# Surrogate-model predictions for known or invented materials

With ML-DFT (r2SCAN), we obtain for In₂ZrSc₅ (Pbam) an imaginary part of the dielectric function at 633 nm of 15.5.